Predictions of a model fitted to DFT for possibly hypothetical materials (not first-principles results)

## a-Si30.3Al5.2Ca1.5O49.1N13.9
ML-r2SCAN with HSE06's shift results
remark: a learned potential made the glass; this method failed a lab check
predicted Tauc gap: 5.84 eV

## amorphous Al60B29Si11 oxynitride with 50% N
ML-r2SCAN with HSE06's shift results
remark: a learned potential made the glass; this method failed a lab check
predicted Tauc gap: 4.84 eV

## amorphous Al67Y20Ti13 oxide
ML-r2SCAN with HSE06's shift results
remark: a learned potential made the glass; this method failed a lab check
predicted Tauc gap: 4.49 eV

## amorphous Al66Ta34 oxide
ML-r2SCAN with HSE06's shift results
remark: a learned potential made the glass; this method failed a lab check
predicted Tauc gap: 4.97 eV

## a-Lu-B-Ge-P-O (cation ratio Lu:B:Ge:P = 37:28:27:8)
ML-r2SCAN with HSE06's shift results
remark: a learned potential made the glass; this method failed a lab check
predicted Tauc gap: 5.41 eV

## W-Sb-Al-Si amorphous alloy (14 at.% Sb, 11 at.% Al and 9 at.% Si, balance W)
ML-r2SCAN with HSE06's shift results
remark: a learned potential made the glass; this method failed a lab check
predicted Tauc gap: 2.57 eV

## a-Hf-Nb-Y-O (cation ratio Hf:Nb:Y = 70:18:12)
ML-r2SCAN with HSE06's shift results
remark: a learned potential made the glass; this method failed a lab check
predicted Tauc gap: 4.45 eV

## a-Mg-Ti-Sc-O (cation ratio Mg:Ti:Sc = 40:38:22)
ML-r2SCAN with HSE06's shift results
remark: a learned potential made the glass; this method failed a lab check
predicted Tauc gap: 4.46 eV